Estimates, from a fitted model

Columns: ML-estimated average atomic volume [Å^3]; ML-estimated modulus of compression [GPa]; ML-estimated highest Γ-point phonon frequency [cm⁻¹]; ML-estimated T_m [K]
SiAgH6C3Se5O (space group Pnma) | 17.2 11.6 2912 504
Ba2TaNO3 | 16.5 112 634 1853
K2NaTe2H4NO8 (space group C2) | 13.8 25.6 2027 703
Ag3Rb4B7O14 | 14.9 40.1 1486 978
CsInMg2 | 34 19.3 228 830
CeS2Cl12 | 29 10.4 530 408
CaSnF6 | 17.8 11.2 624 1172
BaRh3 | 19.2 108 238 1527
AlCaPd | 21 73 298 1282
SrTl2SnSe4 | 29 25.2 226 1053
AsCd11Ta2Tl3 | 23 62 186 812
Mg0.01Sn0.99 | 28 50.1 157 488
Li4Be3As3IO12 (space group P-43n) | 12.8 71 1005 1384
Cl6H24MnO6Se12Sn | 15.5 14.5 2439 465
C4Cu2I2KO24Zn2 | 15.5 25.9 1549 710
BiCuIS2 | 25 39.1 334 894
As3Ru5Sr | 16.3 159 301 1704
H2K3LuO10Si3 | 13.7 53 1729 1274
AsF6I5 | 26 11.3 571 365
FH2NaO5Si2Sn | 13.3 36.8 2038 835
SrN4O4 | 13.6 30.6 1828 743
F7MgNi2V (space group Imma) | 11.6 91 617 1261
Cs2O8RbTbV2 | 18.8 44.8 934 1544
Ir3Sn | 15.3 276 210 1964
BaNdO5Ta (space group P21/c) | 15.0 117 805 2178
BaP2CO7 | 13.8 45.2 1433 1139
H4C5BrNO | 11.8 10.9 3362 497
KLi2TbSi8O24 | 14.2 56 1164 1231
O9Si3TaTl | 14.8 67 1187 1556
Bi5Cu2Na3O10 | 15.6 54 635 1125
AsLa3Na2O8 | 14.6 93 757 1743
Li8V2NiH12C4O8 | 9.1 35.9 2565 804